Estimates for ideal, clean interfaces

crystal, functional, remark, ideal work of separation [J/m^2]
I4/mmm Mn3Ga(001) on Fm-3m ZrB12(111), ML-predicted r2SCAN+rVV10, -, 5.3
B2 TmTl(110) deposited on cubic CaS(100), ML-predicted r2SCAN+rVV10, this method failed a lab check: work of separation, 0.8
P41212 SiO2(001) on P63/mmc SrIn2P2(0001), ML-predicted r2SCAN+rVV10, -, 1.5
Sc(0001)/Co-terminated CoSi(111) (FeSi structure) stack, ML-predicted r2SCAN+rVV10, "this method has passed no lab check, and failed one on pairs that react", 3.8
Be(0001)/TiSi(001) (FeB structure) stack, ML-predicted r2SCAN+rVV10, "this method has passed no lab check, and failed one on pairs that react", 2.5
Pnma GeSe(001) on F-43m CdSe(110), ML-predicted r2SCAN+rVV10, -, 0.3
face-centered cubic Ag(111) deposited on cubic LaSn₃(100), ML-predicted r2SCAN+rVV10, -, 1.6
hexagonal PdTe(0001) deposited on tetragonal FePt(001), ML-predicted r2SCAN+rVV10, -, 2.9